Estimates for ideal, clean interfaces

Rh(111) on Ti-ended Ti2SnC(0001) (211 MAX structure); estimated r2SCAN+rVV10 (remark: this method has passed no lab check, and failed one on pairs that react); work of separation (WoS) 5.86 J/m2
Cd(0001) on TiO2(110) (rutile structure); estimated r2SCAN+rVV10 (remark: this method failed a lab check: a work of adhesion's change between two substrates); work of separation (WoS) 0.82 J/m2